Estimates, from a fitted model

For each compound: ML-estimated characteristic Debye temperature [kelvin]; ML-estimated polycrystalline shear modulus [GPa]; ML-estimated incompressibility [GPa]
Cd0.75Cu0.25Se = 190, 16.4, 53
YMg4P2 (P42/mnm) = 434, 37.3, 62
tetragonal BaNb2Ni2 (I4/mmm, #139) = 208, 26.0, 70
ScNbTaO3 = 459, 107, 210
VCo = 415, 71, 200
AlNiN2 = 617, 96, 180
Mo4Ga20Bi = 260, 46.2, 80
NbTaCr (Im-3m) = 331, 67, 220
CoBe4Al = 911, 127, 150
MgLi0.4Pd0.85Sb = 260, 29.3, 73
Ba2Cr(ZnO2)4 = 353, 40.2, 100
Ag8SiS5.3Se0.7 = 166, 13.1, 53
Ge3Mg = 315, 34.5, 60
cubic Ca3Ge4IrRh3 (I-43m, #217) = 259, 40.2, 110
Y7Se10 = 247, 26.2, 57
ZrCuGe = 406, 77, 130
Pd2Bi = 175, 24.9, 120
Co13Eu = 391, 71, 150
SrZrBi2 = 175, 25.8, 52
LaCoAs0.6P0.4O0.85 = 342, 52, 100
orthorhombic Cu8SnS6 (Pna2_1, #33) = 275, 26.8, 75
GaNb4Te8 = 208, 31.6, 67
LaHf2GeB2 = 360, 86, 120
LuIr3Ge2 = 276, 82, 210
Re7C3 = 447, 201, 400
Sc0.72Hf0.28Al3 = 523, 69, 90
GdRhSi3 = 365, 62, 120
CePtAs = 232, 42.9, 100
Pt0.32Pd0.68Se2 = 211, 25.7, 50
Ta2V3.5Si0.5 = 360, 83, 200
Ba2Sr2Co(TeO)2 (I4/mmm) = 191, 23.3, 45
Mg2ZnTe3 = 202, 14.9, 42